A fitted model's guesses for materials that may not exist (not first-principles results).

With ML-r²SCAN, we obtain for AgZn2BSe4 (I-42m, no. 121) (at T = 300 K) a heat-capacity-weighted relative anharmonic linewidth (% of phonon frequency) of 2.0.
Calculations on Cu2MgGeTe2S2 (C2, no. 5) (at T = 300 K) with ML-r²SCAN yield a heat-capacity-weighted relative anharmonic linewidth (% of phonon frequency) of 2.3.
Calculations on LiOP (P63/mmc, no. 194) (at T = 300 K) with ML-r²SCAN yield a heat-capacity-weighted relative anharmonic linewidth (% of phonon frequency) of 4.6.
Calculations on Sr2ZnSb2 (P3m1) (at 300 K) with ML-r²SCAN yield a heat-capacity-weighted relative anharmonic linewidth (% of phonon frequency) of 2.9.
With ML-r²SCAN, we obtain for CdBeSe2 (Pna21, no. 33) (at T = 300 K) a heat-capacity-weighted relative anharmonic linewidth (% of phonon frequency) of 1.0.
With ML-r²SCAN, we obtain for RuSeO (P213) (at 300 K) a heat-capacity-weighted relative anharmonic linewidth (% of phonon frequency) of 0.6.
With ML-r2SCAN+U, we obtain for K3MnO3 (P21/c, no. 14) (at T = 300 K) a heat-capacity-weighted relative anharmonic linewidth (% of phonon frequency) of 4.0.
With ML-r2SCAN+rVV10, we obtain for Rb2GeAs2 (Ibam, no. 72) (at T = 300 K) a heat-capacity-weighted relative anharmonic linewidth (% of phonon frequency) of 3.0.
Calculations on Ba2VWN5 (Cmc21) (at 300 K) with ML-r²SCAN yield a heat-capacity-weighted relative anharmonic linewidth (% of phonon frequency) of 2.1.
With ML-r²SCAN, we obtain for SrHo2S4 (Pnma, no. 62) (at T = 300 K) a heat-capacity-weighted relative anharmonic linewidth (% of phonon frequency) of 2.1.
Calculations on La2GaCrO6 (P21/c, no. 14) (at T = 300 K) with ML-r2SCAN+U yield a heat-capacity-weighted relative anharmonic linewidth (% of phonon frequency) of 2.5.
Calculations on Sc2Cu(SeO4)2(OH)4 (P21/c, no. 14) (at T = 300 K) with ML-r²SCAN yield a heat-capacity-weighted relative anharmonic linewidth (% of phonon frequency) of 3.9.
Calculations on MnTi(PO4)2 (P-4, no. 81) (at T = 300 K) with ML-r2SCAN+U yield a heat-capacity-weighted relative anharmonic linewidth (% of phonon frequency) of 2.7.
Calculations on BiCuSbO6 (P42nm, no. 102) (at T = 300 K) with ML-r2SCAN+U yield a heat-capacity-weighted relative anharmonic linewidth (% of phonon frequency) of 1.4.
With ML-r²SCAN, we obtain for Sc2Cr3O12 (R-3, no. 148) (at T = 300 K) a heat-capacity-weighted relative anharmonic linewidth (% of phonon frequency) of 6.0.
Calculations on Gd2NBr3 (Pbcn, no. 60) (at T = 300 K) with ML-r²SCAN yield a heat-capacity-weighted relative anharmonic linewidth (% of phonon frequency) of 3.0.
Calculations on KRb8Ba2Ge2Br17 (P2/m, no. 10) (at T = 300 K) with ML-r2SCAN+rVV10 yield a heat-capacity-weighted relative anharmonic linewidth (% of phonon frequency) of 7.7.
With ML-r²SCAN, we obtain for NaTlGeF6 (P312, no. 149) (at T = 300 K) a heat-capacity-weighted relative anharmonic linewidth (% of phonon frequency) of 7.0.
With ML-r²SCAN, we obtain for Cs5Co2S4Br (Cm) (at 300 K) a heat-capacity-weighted relative anharmonic linewidth (% of phonon frequency) of 5.3.
Calculations on RbAsS6 (P-3, no. 147) (at T = 300 K) with ML-r2SCAN+rVV10 yield a heat-capacity-weighted relative anharmonic linewidth (% of phonon frequency) of 5.0.
Calculations on Ca9AlGaAs2N6 (Pmc21, no. 26) (at T = 300 K) with ML-r²SCAN yield a heat-capacity-weighted relative anharmonic linewidth (% of phonon frequency) of 2.4.
Calculations on MgCaS2 (R-3, no. 148) (at T = 300 K) with ML-r²SCAN yield a heat-capacity-weighted relative anharmonic linewidth (% of phonon frequency) of 1.7.
With ML-r²SCAN, we obtain for Ca3Mg2Cu2As4 (P-3m1, no. 164) (at T = 300 K) a heat-capacity-weighted relative anharmonic linewidth (% of phonon frequency) of 1.4.
With ML-r²SCAN, we obtain for HfSn7O16 (Immm, no. 71) (at T = 300 K) a heat-capacity-weighted relative anharmonic linewidth (% of phonon frequency) of 0.9.